Formula  Space group  Theory  Spin splitting ΔEVB [meV]
Ba2SrAs4  Fdd2  ML-r²SCAN+SOC  1.0